Estimates for ideal, clean interfaces

surrogate r²SCAN+rVV10 run on Fm-3m LaTe(100) on Pnma Co2Si(100) finished: work per unit area to separate the interface into two free surfaces = 2.61 J/m2
surrogate r²SCAN+rVV10 run on Pnma Ni2Si(100) on C2/m TaSb2(20-1) finished: work per unit area to separate the interface into two free surfaces = 2.57 J/m2
surrogate r²SCAN+rVV10 run on orthorhombic Rb₂Se₃(010)/tetragonal ZnGeAs₂(100) finished: work per unit area to separate the interface into two free surfaces = 0.57 J/m2
surrogate r²SCAN+rVV10 run on cubic Nb₃Pt(100)/body-centered tetragonal In(101) finished: work per unit area to separate the interface into two free surfaces = 2.78 J/m2